Surrogate-model predictions for materials that may not exist (not first-principles results)

We ran ML-r²SCAN+rVV10 on GaInCuPSe2 (Imm2) and found that its E_f is -0.49 eV per atom.
When Ta0.91Hf0.06La0.03OxNy glass (N/(N+O) = 0.08) is calculated with ML-r²SCAN+rVV10 (remark: a learned potential made the glass), the modulus of elasticity in tension is 103 GPa.
We ran ML-hybrid DFT (HSE06) on CsY5Nb4O18 (P2/c) and found that its predicted energy band gap is 5.01 eV.
When CsNa6AcY3Ho3Te14 (P-3m1) is calculated with ML-hybrid DFT (HSE06) (remark: 4f levels left out), the predicted energy band gap is 1.88 eV.
We ran ML-DFT (r2SCAN) on Ge4Mo2AsP2 (P4/nmm) and found that its plasma frequency is 3.26 eV.
When CrSmO4Cl (C2/m) is calculated with ML-r²SCAN+rVV10, the me* is 2.31 m0.
We ran ML-r²SCAN with HSE06's shift on Zr0.64Al0.36O1.82 glass (remark: a learned potential made the glass; this method failed a lab check) and found that its predicted Tauc bandgap Eg is 5.27 eV.
When MoAg2Se4 (I-42m) is calculated with ML-r²SCAN and r²SCAN+rVV10, the ε_inf is 7.92.
We ran ML-r²SCAN+rVV10 with HSE06 band edges on monolayer SnSe on Ni(111) (remark: this method failed a lab check) and found that its φBn is 0.59 eV.
When PbTiO3/YSc0.5In0.5O3 on CaSnO3(001) is calculated with an ML model of a dielectric-dependent hybrid + spin-orbit coupling (remark: this method failed a lab check), the band offset VBM(PbTiO3) − VBM(YSc0.5In0.5O3) is 1.26 eV.
We ran ML-DFT (r2SCAN) on the (10-11) Au3Mo2Sc3 surface (P63/mcm) and found that its surface energy is 1.63 J m-2.
We ran ML-DFT-PBEsol on the (30-31) surface of YGa3Si2 (P6/mmm) and found that its surface energy is 0.64 J m-2.
When PbSrSiO5 (C2/c) is calculated with ML-hybrid DFT (HSE06), the ε_inf is 3.63.
When CrAl3O6 (I-42d) is calculated with ML-hybrid DFT (HSE06), the ε_inf is 3.44.
When InLa3S6 (R3) is calculated with ML-DFT (r2SCAN), the mh* is 2.03 m0.
When ZnSnF6(01-12) on top of La2Zr2O7(110) is calculated with ML-r²SCAN+rVV10 (remark: this method failed a lab check), the work of separation is 0.67 J m-2.
We ran ML-DFT (r2SCAN) on SiO2/HfO2 (amorphous, oxide dipole layer with Sn/W = 50/50, Sn + W dose: 3.6×10¹⁴ atoms/cm²) (remark: a learned potential made the glass; this method failed a lab check; the HfO2 is largely crystalline) and found that its ΔVT is -0.218 V.
We ran ML-r²SCAN+rVV10 with HSE06 band edges on Ag on Cu's site in Cu3VTe4 (P-43m) (in the growth that favours it most) (remark: further charges may be stable) and found that its defect formation enthalpy with the Fermi energy at midgap is 0.37 eV.
When Ta(110) on PbWO4(101) (scheelite structure) is calculated with ML-r²SCAN+rVV10 with HSE06 band edges, the φBn is 1.28 eV.
We ran ML-r²SCAN with HSE06 band edges on a HfW2/H-terminated diamond(110) stack (remark: this method failed a lab check) and found that its φBn is 4.74 eV.
We ran ML-DFT (LDA) on Y4Ge4PdRh (C2/m) and found that its predicted energy band gap is 0.00 eV.
We ran ML-r²SCAN+rVV10 on Ge20H18Zr2O6 (P3) and found that its mh* is 1.72 m0.
We ran ML-HSE06 + spin-orbit coupling on the InAs/GaP heterojunction grown on InP(001) (remark: this method failed a lab check) and found that its band offset CBM(GaP) − CBM(InAs) is 0.50 eV.
When SiO2 covered by Ru3Ta is calculated with ML-DFT (r2SCAN) (remark: a learned potential made the glass; this method failed a lab check), the EWF is 4.23 eV.
When the In0.625Al0.1875Ga0.1875As/GaSb heterojunction grown on GaSb(001) is calculated with ML-HSE06 + spin-orbit coupling (remark: this method failed a lab check), the band offset CBM(GaSb) − CBM(In0.625Al0.1875Ga0.1875As) is 0.66 eV.
We ran ML-r²SCAN+rVV10 with HSE06 band edges on interstitial As in KNa3Ag2As2 (Pm) (remark: further charges may be stable) and found that its (-1/0) defect level above the top of the valence band is 0.74 eV.
We ran ML-r²SCAN+rVV10 on C12H12Br2CdFe2O2 (P-1) and found that its shear modulus is 6.4 GPa.
When the (11-1) surface of BaPd2Zn9 (Cm) is calculated with ML-DFT (r2SCAN), the vacuum work function is 3.32 eV.
We ran ML-DFT (r2SCAN) on Hg3Ga4As4N2O20 (I41/a) and found that its me* is 0.38 m0.
We ran ML-DFT (r2SCAN) on ZrO2 covered by BeIr (remark: a learned potential made the glass; this method failed a lab check) and found that its EWF is 4.22 eV.
We ran ML-r²SCAN with HSE06's shift on Hf0.57Lu0.43O1.785 glass (remark: a learned potential made the glass; this method failed a lab check) and found that its predicted Tauc bandgap Eg is 5.47 eV.
When V_O migration in Sb3O4 (P21/c) (ion charge: -2, path: the easiest) is calculated with ML-r²SCAN+rVV10 on a learned potential's paths, the migration barrier is 0.69 eV.